ML estimates for known or invented materials.

ML-r2SCAN+rVV10 run on P63/mmc Zn(0001) on P4/mbm Mo3B2(201) (remark: this method failed a lab check) finished: work per unit area to separate the interface into two free surfaces = 2.6 J/m2